Estimated by a model fitted to DFT

| crystal | method | remark | ideal work of separation (W_sep) [J m⁻²] |
|---|---|---|---|
| hexagonal Ru(10-11)/SnSe(100) [Pnma] | ML-estimated r2SCAN+rVV10 | this method failed a lab check: work of separation | 1.97 |
| orthorhombic Ru5Si3(100)/orthorhombic SrCaGe(001) | ML-estimated r2SCAN+rVV10 | this method failed a lab check: work of separation | 2.39 |
| Fd-3m SrPd2(110) on R-3 CaSnO3(10-14) | ML-estimated r2SCAN+rVV10 | this method failed a lab check: work of separation | 1.63 |
| orthorhombic CuTe(001)/anti-ThCr2Si2-type La2BiO2(101) | ML-estimated r2SCAN+rVV10 | - | 0.72 |